Surrogate-model predictions

crystal	theory	work of separation [J/m2]
trigonal SrMg2Bi2 (10-11)/trirutile MgSb2O6 (100) stack	surrogate r²SCAN+rVV10	1.1
P63/mmc Ti(10-10) on Pnma Cr3C2(001)	surrogate r²SCAN+rVV10	4.9